# A fitted model's guesses

| Formula | Method | Remark | Work of separation [J/m²] |
|---|---|---|---|
| VOF3 in bilayer form | ML-r²SCAN+rVV10 | this method failed a lab check | 0.230 |
| AuAlTe3 in bilayer form | ML-r²SCAN+rVV10 | this method failed a lab check | 0.283 |
| GeS2 in bilayer form | ML-r²SCAN+rVV10 | this method failed a lab check | 0.243 |
| bilayer ZrNbS4 | ML-r²SCAN+rVV10 | this method failed a lab check | 0.328 |
| Bi2Si4O11 in bilayer form | ML-r²SCAN+rVV10 | this method failed a lab check | 0.329 |
| MoNCl3 in bilayer form | ML-r²SCAN+rVV10 | this method failed a lab check | 0.161 |
| bilayer MnAs2S4 | ML-r²SCAN+rVV10 | this method failed a lab check | 0.299 |
| 2L-IrSe2 (SG 160) | ML-r²SCAN+rVV10 | this method failed a lab check | 0.612 |
| Sb2Se3 in bilayer form | ML-r²SCAN+rVV10 | this method failed a lab check | 0.302 |
| NiVBr4 in bilayer form | ML-r²SCAN+rVV10 | this method failed a lab check | 0.214 |
| TaPdSe5 in bilayer form | ML-r²SCAN+rVV10 | this method failed a lab check | 0.360 |
| bilayer AuFe2Te3 | ML-r²SCAN+rVV10 | this method failed a lab check | 0.359 |
| TiTeS in bilayer form | ML-r²SCAN+rVV10 | this method failed a lab check | 0.319 |
| Bi bilayer | ML-r²SCAN+rVV10 | this method failed a lab check | 0.374 |
| bilayer HfTe3 | ML-r²SCAN+rVV10 | this method failed a lab check | 0.381 |
| bilayer ISe | ML-r²SCAN+rVV10 | this method failed a lab check | 0.252 |